Estimated by a model fitted to DFT

At the ML-predicted hybrid DFT (HSE06) level, Si-site S paired with C-site O in 4H-SiC (remark: shallow levels aren't counted) shows a trap level Et − Ev (+1/0) of 2.38 eV.
According to estimated hybrid DFT (HSE06), Hf-site Zr paired with Hf-site Fe in baddeleyite-type HfO₂ (remark: shallow levels aren't counted) has a trap level Et − Ev (+1/0) of 0.73 eV.